{"compound": "amorphous Sb58Al32B10 oxide", "method": "ML-r²SCAN+rVV10", "remark": "a learned potential made the glass", "density [g/cm³]": 4.9}
{"compound": "CdAl4P4S", "space_group": "Cm, No. 8", "system": "temperature: 300", "method": "ML-r²SCAN+rVV10", "mean lattice thermal conductivity with one isotope of each element at 300 K by the Boltzmann equation in r2SCAN [W/(m K)]": 16}